Estimated by a model fitted to DFT

{"compound": "4H-SiC", "space_group": "P63mc", "system": "complex of K on the Si sublattice and Ge occupying one C site at nearest-neighbour separation", "method": "ML-HSE06", "remark": "shallow levels aren't counted", "ε(-1/-2) referenced to the valence band edge [eV]": 2.08}
{"compound": "Hf0.5Zr0.5O2 in hafnia's polar orthorhombic form, with Hf and Zr in alternate (001) planes", "system": "gallium substituting for zirconium paired with an oxygen atom at an interstitial site", "method": "surrogate HSE06", "remark": "shallow levels aren't counted", "position of the +2/+1 level above the VBM [eV]": 0.68}
{"compound": "zinc-blende ZnSe", "system": "Ag_Zn substitution next to sulfur substituting for selenium", "method": "estimated HSE06", "remark": "shallow levels aren't counted", "transition level above valence band (0/-1) [eV]": 0.46}
{"compound": "m-ZrO2", "system": "Cl on O's site next to Nb on Zr's site", "method": "ML-HSE06", "remark": "shallow levels aren't counted", "0/-1 ionization level above the VBM [eV]": 4.93}
{"compound": "2H-AlN", "system": "Zr_Al-Ni_i pair", "method": "ML-predicted HSE06", "remark": "shallow levels aren't counted", "+3/+2 ionization level above the VBM [eV]": 0.43}
{"compound": "monoclinic HfO2", "system": "I_O-Na_Hf pair", "method": "ML-predicted HSE06", "remark": "shallow levels aren't counted", "energy of the +6/+4 transition above the valence band top [eV]": 0.56}
{"compound": "sapphire (Al2O3)", "system": "nearest-neighbor pair of an oxygen interstitial and the aluminum vacancy", "method": "estimated HSE06", "remark": "shallow levels aren't counted", "-2/-3 charge-state transition energy above the VBM [eV]": 2.96}
{"compound": "rutile SnO2", "system": "Hf on Sn's site next to a vacancy of Sn", "method": "surrogate HSE06", "remark": "shallow levels aren't counted", "location of ε(-3/-4) above the valence band edge [eV]": 2.59}
{"compound": "bixbyite In2O3", "space_group": "Ia-3", "system": "first-neighbour pair formed by Cu substituting for In and a single Na atom replacing In", "method": "ML-estimated HSE06", "remark": "shallow levels aren't counted", "transition level above valence band (0/-1) [eV]": 1.01}
{"compound": "rhombohedral LaAlO3", "space_group": "R-3c", "system": "Hf occupying one La site and Cl at an interstitial site on neighbouring sites", "method": "estimated HSE06", "remark": "shallow levels aren't counted", "energy of the 0/-1 transition above the valence band top [eV]": 5.04}
{"compound": "zinc-blende GaAs", "system": "Fe on Ga's site next to Si on As's site", "method": "ML-HSE06", "remark": "shallow levels aren't counted", "-1/-2 ionization level above the VBM [eV]": 1.07}
{"compound": "rock-salt MgO", "system": "cadmium at a magnesium site paired with a cobalt interstitial", "method": "ML-estimated HSE06", "remark": "shallow levels aren't counted", "+2/+1 ionization level above the VBM [eV]": 3.02}
{"compound": "zinc-blende AlAs", "system": "Zr substituting for Al paired with the Li interstitial at nearest-neighbour distance", "method": "ML-HSE06", "remark": "shallow levels aren't counted", "thermodynamic +2/+1 level above the valence band [eV]": 1.37}
{"compound": "2H-WSe2", "system": "nearest-neighbor pair of a missing W atom and Al on the W site", "method": "surrogate HSE06", "remark": "shallow levels aren't counted", "-1/-2 level relative to the VBM [eV]": 0.66}
{"compound": "bulk 2H-MoS2", "system": "Cl at a S site next to an extra, interstitial Cr atom", "method": "ML-HSE06", "remark": "shallow levels aren't counted", "location of ε(+1/0) above the valence band edge [eV]": 1.23}
{"compound": "α-quartz SiO2", "system": "nitrogen substituting for oxygen paired with an Y_Si substitution", "method": "ML-estimated HSE06", "remark": "shallow levels aren't counted", "+1/0 charge-state transition energy above the VBM [eV]": 1.99}
{"compound": "hexagonal La2O3", "space_group": "P-3m1", "system": "C_La substitutional defect with an extra O atom between lattice sites as its nearest neighbour", "method": "estimated HSE06", "remark": "shallow levels aren't counted", "transition level for +1/-1 relative to the VBM [eV]": 1.68}
{"compound": "diamond cubic Si", "space_group": "Fd-3m", "system": "single Cl interstitial immediately neighbouring Bi on the Si sublattice", "method": "surrogate HSE06", "remark": "shallow levels aren't counted", "+2/0 thermodynamic level (from VBM) [eV]": 0.61}
{"compound": "wurtzite GaN", "system": "Hf on Ga's site next to Na on Ga's site", "method": "estimated HSE06", "remark": "shallow levels aren't counted", "+1/0 level relative to the VBM [eV]": 0.21}
{"compound": "cubic Sc2O3", "system": "B atom occupying a Sc site paired with Sn substituting for Sc", "method": "ML-estimated HSE06", "remark": "shallow levels aren't counted", "transition level above valence band (-2/-3) [eV]": 5.51}
{"compound": "beta-Si3N4", "system": "Zr-on-Si substitution in the first coordination shell of an interstitial C atom", "method": "ML-HSE06", "remark": "shallow levels aren't counted", "+2/+1 thermodynamic level (from VBM) [eV]": 0.98}
{"compound": "BN", "space_group": "F-43m", "system": "N vacancy beside Mg replacing a B atom", "method": "estimated HSE06", "remark": "shallow levels aren't counted", "ε(0/-1) above the valence band maximum [eV]": 4.84}
{"compound": "zinc-blende GaP", "system": "Ta on the Ga site beside substitutional Re on the Ga sublattice", "method": "surrogate HSE06", "remark": "shallow levels aren't counted", "transition level above valence band (+3/+2) [eV]": 0.15}
{"compound": "β-Ga2O3", "system": "zinc in place of one gallium atom paired with a nickel atom at an interstitial site", "method": "ML-predicted HSE06", "remark": "shallow levels aren't counted", "E(0/-1) − E_VBM [eV]": 3.71}
{"compound": "wurtzite BeO", "system": "tantalum at a beryllium site beside lithium substituting for beryllium", "method": "surrogate HSE06", "remark": "shallow levels aren't counted", "transition level above valence band (-3/-4) [eV]": 9.58}
{"compound": "hafnon (HfSiO4)", "system": "substitutional In on the Si site adjacent to Cd on the Hf sublattice", "method": "ML-HSE06", "remark": "shallow levels aren't counted", "(+1/0) level measured from the valence band maximum [eV]": 0.35}
{"compound": "orthorhombic Si2N2O", "system": "N_O-Sb_Si pair", "method": "surrogate HSE06", "remark": "shallow levels aren't counted", "transition level for +1/0 relative to the VBM [eV]": 0.69}
{"compound": "rutile GeO2", "space_group": "P42/mnm", "system": "substitutional aluminum on the germanium sublattice next to zirconium replacing a germanium atom", "method": "ML-predicted HSE06", "remark": "shallow levels aren't counted", "E(0/-1) − E_VBM [eV]": 0.33}
{"compound": "zircon, ZrSiO4", "system": "nearest-neighbor pair of substitutional tungsten on the zirconium sublattice and a selenium atom occupying an oxygen site", "method": "estimated HSE06", "remark": "shallow levels aren't counted", "transition level above valence band (+3/+2) [eV]": 0.56}
{"compound": "crystalline InGaZnO4, with Ga and Zn ordered in rows", "system": "Si on the Ga site beside a Re_Zn substitution", "method": "ML-HSE06", "remark": "shallow levels aren't counted", "transition level above valence band (+3/+2) [eV]": 2.31}
{"compound": "rutile TiO2", "system": "one F atom in place of a host O atom next to the O-on-Ti substitution", "method": "estimated HSE06", "remark": "shallow levels aren't counted", "transition level above valence band (-1/-2) [eV]": 2.92}